Q: What does ML-r2SCAN give for Sc2TaGe6 [C222]?
A: The absorption cross section per unit volume of a small sphere in water from 700 to 1350 nm is 3.88 μm²/μm³.

Task: estimate the ML-r2SCAN result for tetragonal Ge2Pd8Sc [P4mm].
Answer: absorption cross section per unit volume of a small sphere in water from 700 to 1350 nm 5.23 μm²/μm³

Q: What does ML-r2SCAN give for rhombohedral AlCo3Mn2Sc3Si6 [R-3m]?
A: The absorption cross section per unit volume of a small sphere in water from 700 to 1350 nm is 5.37 μm²/μm³.

Q: What does ML-r2SCAN give for orthorhombic CoSc3Zn2 [Cmmm]?
A: The absorption cross section per unit volume of a small sphere in water from 700 to 1350 nm is 8.11 μm²/μm³.

Task: estimate the ML-r2SCAN result for orthorhombic Sb5Sr2Zn5 [Pmmm].
Answer: absorption cross section per unit volume of a small sphere in water from 700 to 1350 nm 3.96 μm²/μm³

Q: What does ML-r2SCAN give for BaCrSi [P213]?
A: The absorption cross section per unit volume of a small sphere in water from 700 to 1350 nm is 5.31 μm²/μm³.

Task: estimate the ML-r2SCAN result for orthorhombic As6Ge2Pt7Y4Zn5 [Cmmm].
Answer: absorption cross section per unit volume of a small sphere in water from 700 to 1350 nm 6.01 μm²/μm³

Q: What does ML-r2SCAN give for TiCu3 [I4/mmm]?
A: The absorption cross section per unit volume of a small sphere in water from 700 to 1350 nm is 5.80 μm²/μm³.

Task: estimate the ML-r2SCAN result for orthorhombic FeSi2Ti2 [Immm].
Answer: absorption cross section per unit volume of a small sphere in water from 700 to 1350 nm 5.09 μm²/μm³

Task: estimate the ML-r2SCAN result for orthorhombic CuFe5Nb6 [Immm].
Answer: absorption cross section per unit volume of a small sphere in water from 700 to 1350 nm 4.00 μm²/μm³

Task: estimate the ML-r2SCAN result for orthorhombic CuInTi [Cmcm].
Answer: absorption cross section per unit volume of a small sphere in water from 700 to 1350 nm 4.87 μm²/μm³

Task: estimate the ML-r2SCAN result for tetragonal CdSb3Sr2Zn4 [P-4m2].
Answer: absorption cross section per unit volume of a small sphere in water from 700 to 1350 nm 6.05 μm²/μm³